Estimated by a model fitted to DFT

{"compound": "α-Al2O3", "system": "Zr-on-Al substitution in the first coordination shell of W occupying one Al site", "method": "surrogate HSE06", "Fermi-level-dependent binding energy at the conduction band's bottom [eV]": 1.36}
{"compound": "zinc-blende AlAs", "system": "one Si atom in place of a host Al atom immediately neighbouring a single Ga atom replacing Al", "method": "ML-predicted HSE06", "charge-conserving binding energy for Ga_Al(0) + Si_Al(+1) → Ga_Al–Si_Al(+1) [eV]": 0.03}